Within ML-r2SCAN meta-GGA, amorphous Zr₀.₄₂Hf₀.₃₃La₀.₂₅Ox (remark: a learned potential made the glass) is found to have a DC dielectric constant of 22.7.
Within ML-r2SCAN+rVV10, tetragonal barium triselenide (001) on a cubic barium stannate (100) substrate, fit 2 (remark: this method failed a lab check) is found to have an ideal work of separation of 0.57 J m⁻².
Within ML-r2SCAN+rVV10, a neutral vacant selenium site in AgCd₂GaSe₄ (I-42m) (in the selenium-rich limit) is found to have a formation energy E_f of 2.65 eV.
The (110) surface of LiWTaO6 (Pbcn) (from the bulk band edges) was studied in ML-HSE06 hybrid DFT, where its ionization potential (IP) equals 9.36 eV.